Machine-learning estimates, not calculations

1. ScAl3 (111)/ScAlN2 (100) [wurtzite (11-20)] interface: surrogate r2SCAN+rVV10 (remark: this method failed a lab check: work of separation) W_sep 2.06 J/m²
2. LiGa (110)/NdAlO3 (11-20) interface: surrogate r2SCAN+rVV10 (remark: this method failed a lab check: work of separation) W_sep 1.11 J/m²
3. Ti2AlN (0001)/Zr3Al3C5 (0001) interface: surrogate r2SCAN+rVV10 W_sep 3.7 J/m²
4. LaSn3 (100)/ThN (100) interface: surrogate r2SCAN+rVV10 W_sep 1.74 J/m²
5. Te2O5 (10-1)/KNdTe2 (0001) interface: surrogate r2SCAN+rVV10 W_sep 0.9 J/m²
6. FeAl6 (001)/NbTe2 (20-1) interface: surrogate r2SCAN+rVV10 W_sep 0.83 J/m²
7. Mg4Ta2O9 (0001)/YAlO3 (110) interface: surrogate r2SCAN+rVV10 W_sep 2.03 J/m²
8. PtCoO2 (01-12)/Ti5Se4 (110) interface: surrogate r2SCAN+rVV10 W_sep 1.77 J/m²
9. ZrH2 (112)/TlF (100) interface: surrogate r2SCAN+rVV10 (remark: this method failed a lab check: work of separation) W_sep 0.73 J/m²
10. MgAu (100)/BaPd (010) interface: surrogate r2SCAN+rVV10 W_sep 1.59 J/m²
11. RbHoO2 (0001)/CaSO4 (010) interface: surrogate r2SCAN+rVV10 W_sep 0.21 J/m²
12. TaB2 (10-11)/CoGa3 (100) interface: surrogate r2SCAN+rVV10 W_sep 2.77 J/m²
13. Ni3S2 (10-11)/HfTe3 (001) interface: surrogate r2SCAN+rVV10 W_sep 0.74 J/m²
14. SrAu2O4 (110)/BaMg2Bi2 (0001) interface: surrogate r2SCAN+rVV10 W_sep 2.87 J/m²
15. Ge (100)/NaInSe2 (10-14) interface: surrogate r2SCAN+rVV10 W_sep 0.75 J/m²
16. Pmmn Cu3Sn(001) on P63/mmc Ti3SiC2(0001): surrogate r2SCAN+rVV10 W_sep 3.52 J/m²
17. ZrRu (110)/Os (0001) interface: surrogate r2SCAN+rVV10 W_sep 4.91 J/m²
18. PbTe (100)/AgScO2 (0001) interface: surrogate r2SCAN+rVV10 W_sep 1.32 J/m²
19. Mg (10-10)/Sr2NI (11-20) interface: surrogate r2SCAN+rVV10 (remark: this method failed a lab check: work of separation) W_sep 0.65 J/m²
20. FePd (101)/SrHg (110) interface: surrogate r2SCAN+rVV10 W_sep 2.23 J/m²
21. B6As (01-12)/cubic ZnS (110) interface: surrogate r2SCAN+rVV10 W_sep 1.67 J/m²
22. Fm-3m Au(100) on Pnma PtSi(100): surrogate r2SCAN+rVV10 W_sep 2.69 J/m²
23. Zr3O (10-11)/NbAu2 (11-20) interface: surrogate r2SCAN+rVV10 W_sep 3.62 J/m²
24. Zr5Ge3 (0001)/Ta4AlC3 (0001) interface: surrogate r2SCAN+rVV10 W_sep 4.04 J/m²